Pt2Rh4Mg2Ge (No. 99) by ML-r2SCAN meta-GGA -> hydrostatic bulk modulus 184 GPa
Mn2CuS2 (No. 139) by ML-r2SCAN meta-GGA -> hydrostatic bulk modulus 58 GPa